A Pr_Sr center in SrMg3TiN4 (I41/a) was studied in ML-r2SCAN with HSE06 band edges (remark: further charges may be stable; 4f levels left out), where its transition level above valence band (+1/0) equals 3.08 eV. A V_Se center in Mg6SeTe5 (C2/m) was studied in ML-r2SCAN with HSE06 band edges (remark: further charges may be stable), where its transition level above valence band (+1/0) equals 1.53 eV.